Rough figures, taken from calculations and perturbed at random

{"formula": "wurtzite GaN", "case": "interstitial fluorine adjacent to a scandium atom occupying a gallium lattice site", "xc": "approximate HSE06", "remark": "Sc_Ga–F_i can rearrange into a lower defect; F_i can rearrange into a lower defect", "Eb for EF = Ev + Eg/2 (> 0 is attractive) [eV]": 0.82}
{"formula": "baddeleyite-type HfO2", "case": "interstitial hydrogen adjacent to a strontium atom occupying a hafnium lattice site", "xc": "approximate HSE06", "Eb for Sr_Hf′′ + H_i′ → (Sr_Hf-H_i)′′′ (> 0 is attractive) [eV]": 0.09}
{"formula": "baddeleyite (ZrO2)", "case": "vacancy on the zirconium sublattice adjacent to a germanium atom occupying a zirconium lattice site", "xc": "approximate HSE06", "remark": "the host may rearrange around Ge_Zr–v_Zr(0); the host may rearrange around v_Zr(0); v_Zr can rearrange into a lower defect", "Eb for neutral defects (> 0 is attractive) [eV]": 0.56}
{"formula": "diamond cubic Si", "sg": "Fd-3m", "case": "sulfur on a lattice site adjacent to bismuth on a lattice site", "xc": "approximate HSE06", "Eb for Bi_Si^{×} + S_Si^{×} → (Bi_Si-S_Si)^{×} (> 0 is attractive) [eV]": 0.94}
{"formula": "InGaZnO4", "sg": "P2/m", "case": "nitrogen atom occupying an oxygen lattice site adjacent to an aluminum atom occupying a zinc lattice site, chemically ordered alloy", "xc": "approximate HSE06", "Eb for Al_Zn^{•} + N_O^{×} → (Al_Zn-N_O)^{•} (> 0 is attractive) [eV]": 0.08}
{"formula": "beta-Ga2O3", "sg": "C2/m", "case": "In on Ga's site next to interstitial Ga", "xc": "approximate HSE06", "Eb for In_Ga^{×} + Ga_i^{•••} → (In_Ga-Ga_i)^{•••} (> 0 is attractive) [eV]": -0.1}
{"formula": "cubic BAs", "sg": "F-43m", "case": "silicon atom occupying a boron lattice site adjacent to a carbon atom occupying an arsenic lattice site", "xc": "approximate HSE06", "Eb for C_As′ + Si_B^{•} → (C_As-Si_B)^{×} (> 0 is attractive) [eV]": 1.57}
{"formula": "rutile SnO2", "sg": "P42/mnm", "case": "Ta on Sn's site next to interstitial H", "xc": "approximate HSE06", "Eb for neutral defects (> 0 is attractive) [eV]": 0.12}